At the ML-r²SCAN level, HfIrGa (No. 216) shows a shear modulus G of 27.5 GPa.
At the ML-r²SCAN level, the largely disordered Ag₃Si–HfO₂ interface, interfacial oxygen 4.5 nm⁻² (remark: a learned potential made the glass) shows an unrelaxed work of adhesion of 3.39 J m-2.
At the ML-r²SCAN level, the amorphous SiO₂/HfO₂ interface modified by an oxide layer of 75 at.% Ce and 25 at.% Ca on a cation basis (remark: a learned potential made the glass; this method failed a lab check; the HfO2 is largely crystalline) shows a Vth shift of -0.546 V.
According to ML-r²SCAN+rVV10, Ir(001) on a Mo₂N(001) substrate (remark: this method failed a lab check) has a work of separation of 4.72 J m-2.
At the ML-r²SCAN+rVV10 level, a-Ge₃₈Te₂₁Se₄₁ (remark: a learned potential made the glass) shows a mass density (ρ) of 4.74 g/cm3.
At the ML-r²SCAN+rVV10 level, Pm-3m LaB6(111) on P-3c1 Mg4Nb2O9(0001) (remark: this method failed a lab check) shows a work of separation of 0.83 J m-2.
At the ML-r²SCAN with HSE06 band edges level, Fe on Mg's site in MgH2 (Pnma) (remark: further charges may be stable) shows a donor level (+/0) above Ev of 2.31 eV.
According to ML-HSE06+SOC, the AlₓGa₁₋ₓSb (x = 0.625)/In₀.₂₅Al₀.₆₂₅Ga₀.₁₂₅Sb heterojunction, pseudomorphic on InP(001) (remark: this method failed a lab check) has a conduction band offset (In₀.₂₅Al₀.₆₂₅Ga₀.₁₂₅Sb relative to Al₀.₆₂₅Ga₀.₃₇₅Sb) of -0.08 eV.
According to ML-r²SCAN+rVV10, Zr₃NbTi₄ (No. 166) has an estimated E_gap of 0.00 eV.
At the ML model of a learned potential level, amorphous 38.9Al₂O₃·24.8La₂O₃·13.3Ta₂O₅·23SiO₂ shows a mass density (ρ) of 4.89 g/cm3.
According to ML-r²SCAN, Sc₂YGaN (No. 24) has an E_form of -1.18 eV per atom.
At the ML-r²SCAN level, the amorphous SiO₂/HfO₂ interface modified by an oxide layer of 50 at.% P and 50 at.% Y on a cation basis (remark: a learned potential made the glass; this method failed a lab check; the HfO2 is largely crystalline) shows a Vth shift of -0.332 V.
At the ML-r²SCAN level, Ni with Rh in solid solution (900 K) shows a free energy change per solute atom on segregation from the bulk to grain boundaries of -0.24 eV.
At the ML-r²SCAN+rVV10 level, CaSr2TiN (Imm2) shows an E_form of -0.48 eV per atom.
According to an ML model of a dielectric-dependent hybrid+SOC, CaTiO3/BaZr0.75Ti0.25O3 on Sr0.5Pb0.5Ti0.75Ge0.25O3(001) (remark: this method failed a lab check) has a conduction band offset (BaZr₀.₇₅Ti₀.₂₅O₃ relative to CaTiO₃) of 0.23 eV.
At the ML-r²SCAN level, a neutral missing O atom (V(O)) in BeIn₂GeO₆ (No. 5) (in the oxygen-rich limit) shows a formation energy of 4.03 eV.